Learned estimates of DFT results for possibly hypothetical materials (not simulated directly)

According to ML-r2SCAN+U, Zn₄VO₅ in No. 87 has a vibrational free energy at 600 K of -72 meV/atom.
At the ML-r2SCAN+rVV10 level, SrCa₄Te₅ in No. 139 shows a vibrational free energy at 600 K of -207 meV/atom.
According to ML-r2SCAN+rVV10, dirubidium sulfide (Rb₂S) in No. 225 has a vibrational free energy at 600 K of -241 meV/atom.
At the ML-r2SCAN meta-GGA level, cobalt monogermanide (CoGe) in No. 62 shows a vibrational free energy at 600 K of -115 meV/atom.
At the ML-r2SCAN meta-GGA level, Al₄SiC₄ in No. 121 shows a vibrational free energy at 600 K of 26 meV/atom.
At the ML-r2SCAN meta-GGA level, iron distannide (FeSn₂) in No. 225 shows a vibrational free energy at 600 K of -195 meV/atom.
According to ML-r2SCAN meta-GGA, SrGaON in No. 29 has a vibrational free energy at 600 K of -71 meV/atom.
According to ML-r2SCAN meta-GGA, BiZn₂CoO₆ in No. 146 has a vibrational free energy at 600 K of -51 meV/atom.
At the ML-r2SCAN+rVV10 level, Mg₄CdTe₅ in No. 82 shows a vibrational free energy at 600 K of -196 meV/atom.
At the ML-r2SCAN meta-GGA level, HfFe₆Ga₆ in No. 191 shows a vibrational free energy at 600 K of -133 meV/atom.
According to ML-r2SCAN meta-GGA, MnFeSi5 in Imma has a vibrational free energy at 600 K of -54 meV/atom.
At the ML-r2SCAN meta-GGA level, Y3NbSe7 in C2221 shows a vibrational free energy at 600 K of -187 meV/atom.
According to ML-r2SCAN+rVV10, Nb2NiSe2S4 in C2/m has a vibrational free energy at 600 K of -112 meV/atom.
According to ML-r2SCAN+U, Li₂AcFe₂Se₂O₉ in No. 166 has a vibrational free energy at 600 K of -58 meV/atom.
At the ML-r2SCAN+rVV10 level, HgCd₂Te₂Se in No. 36 shows a vibrational free energy at 600 K of -256 meV/atom.
According to ML-r2SCAN+rVV10, Mn₄Pt₂S₃O₉ in No. 2 has a vibrational free energy at 600 K of -60 meV/atom.